Formula	Space group	System	Functional	Remark	Result
P-3m1 TiTe2(0001) on Pnma SrV2O6(100)	-	-	ML-r2SCAN+rVV10	this method failed a lab check	work of separation 0.2 J/m²
crystalline Ta3HfC4 in contact with HfO2	-	-	ML-r2SCAN	a learned potential made the glass	unrelaxed work of separation 2.0 J/m²
Ba3BIr	Cc	-	ML-r2SCAN+rVV10	-	bulk modulus 15 GPa
H17C19S3N7O8	Cmcm	-	ML-r2SCAN+rVV10	-	hole mass 6 m_e
melt-quenched amorphous Ge44S39Si17	-	-	ML-HSE06	a learned potential made the glass	predicted gap without tail states 1.9 eV
B2 BeCu	-	(1 1 0) face	ML-RPBE	-	adsorption energy of O by RPBE -1.2 eV
crystalline NbZrN2 on amorphous ZrO2	-	-	ML-r2SCAN	a learned potential made the glass; this method failed a lab check	effective work function 3.5 eV
Mn7V3BiO19	P312	-	ML-r2SCAN+U+rVV10	-	predicted band gap 0.4 eV
InSb4Sc3	#43	-	ML-r2SCAN+rVV10	-	formation energy -0.8 eV per atom
Br3EuRb	#62	(1 0 0) face, from the bulk band edges	ML-HSE06	-	ionization energy 5.1 eV
Au3CaGe2	#12	-	ML-r2SCAN	-	shear modulus 21 GPa
junction between Si1−xGex (x = 0.78125) and Si0.71875Ge0.15625Sn0.125 on a (001) Ge0.9Sn0.1 substrate	-	-	ML-HSE06 + SOC	this method failed a lab check	hole barrier from the first layer into the second 0.2 eV
molybdenum	-	dilute Ta solute	ML-r2SCAN	-	heat of solution from its element -0.7 eV
Cd2SeS	R3	-	ML-r2SCAN	without LO-TO splitting	highest zone-center phonon 271 cm⁻¹
interface between VRh3 and F-terminated diamond(111)	-	-	ML-r2SCAN	-	interface energy -3.1 J/m²
YSc3	Pm-3m	-	ML-r2SCAN+rVV10	-	shear modulus 29 GPa
Al21Co36NbNi4	#38	(0 3 1) face	ML-r2SCAN	-	work function 4.7 eV
Mg4SSe2Te	#121	(1 0 2) face	ML-r2SCAN	-	surface energy 0.5 J/m²
GaMgMn2	#139	-	ML-r2SCAN	-	predicted band gap 0.0 eV
SrNb2O6	P21/c	interstitial Na, in the growth that favours it most	ML-r2SCAN with HSE06 band edges	further charges may be stable	formation energy with Fermi level in mid gap -0.7 eV
amorphous Ge27S49Te24	-	-	ML-r2SCAN	a learned potential made the glass	static dielectric constant 9
O6Ti2TlYb	#9	-	ML-HSE06, on the structure from r2SCAN	-	electronic permittivity in HSE06 5.0
La8ScNb7Si24	R-3	(11-20) surface	ML-r2SCAN+rVV10	-	work function 3.8 eV
Ru16Sc7Si9	R3	-	ML-r2SCAN	-	bulk modulus 206 GPa